Machine-learning estimates, not calculations

Q: What does ML-estimated r²SCAN+rVV10 give for a fcc Al(110)/AlB2-type YSi2(11-20) junction?
A: The W_sep is 1.4 J/m2.

Q: What does ML-estimated r²SCAN+rVV10 give for R-3 CaMgC2O6(10-11) on P3121 GeO2(10-10)?
A: The W_sep is 1.5 J/m2.

Q: What does ML-estimated r²SCAN+rVV10 give for ScN(001) with a Zn(0001) overlayer (remark: this method failed its lab check)?
A: The W_sep is 1.1 J/m2.

Task: estimate the ML-estimated r²SCAN+rVV10 result for a rhombohedral B(10-11)/rhombohedral RbLaSe2(0001) junction.
Answer: W_sep 0.4 J/m2

Task: estimate the ML-estimated r²SCAN+rVV10 result for P63/mmc Os(0001) on F-43m YPtSb(100) (remark: this method failed a lab check: work of separation).
Answer: W_sep 2.6 J/m2

Task: estimate the ML-estimated r²SCAN+rVV10 result for P21/c ZnAs2(100) on Fm-3m KH(100).
Answer: W_sep 0.7 J/m2

Q: What does ML-estimated r²SCAN+rVV10 give for Pm-3m NbIr3(100) on Pnma FeB(210)?
A: The W_sep is 5.4 J/m2.

Q: What does ML-estimated r²SCAN+rVV10 give for a tetragonal Pd4Se(100)/trigonal ThCu2P2(10-11) junction (remark: this method failed a lab check: work of separation)?
A: The W_sep is 2.7 J/m2.

Q: What does ML-estimated r²SCAN+rVV10 give for a monoclinic TaSb2(10-1)/CsCl-type SmRh(100) junction?
A: The W_sep is 2.6 J/m2.

Q: What does ML-estimated r²SCAN+rVV10 give for a hexagonal LiPd(10-10)/hexagonal Nd(0001) junction?
A: The W_sep is 2.9 J/m2.

Task: estimate the ML-estimated r²SCAN+rVV10 result for a hexagonal NbN(10-11)/cubic Yb(111) junction.
Answer: W_sep 2.3 J/m2

Task: estimate the ML-estimated r²SCAN+rVV10 result for a cubic BaMoO3(110)/tetragonal MgF2(100) junction (remark: this method failed a lab check: work of separation).
Answer: W_sep 0.9 J/m2

Task: estimate the ML-estimated r²SCAN+rVV10 result for a hexagonal SrAgP(10-14)/zinc-blende AlSb(100) junction.
Answer: W_sep 1.3 J/m2

Q: What does ML-estimated r²SCAN+rVV10 give for a rhombohedral RbNdSe2(0001)/monoclinic Ba2Bi2O5(10-1) junction?
A: The W_sep is 0.7 J/m2.

Task: estimate the ML-estimated r²SCAN+rVV10 result for a tetragonal Pd4S(100)/trigonal SnSe2(0001) junction (remark: this method failed a lab check: work of separation).
Answer: W_sep 1.6 J/m2

Q: What does ML-estimated r²SCAN+rVV10 give for a cubic BaMoO3(100)/hexagonal VB2(10-11) junction?
A: The W_sep is 2.1 J/m2.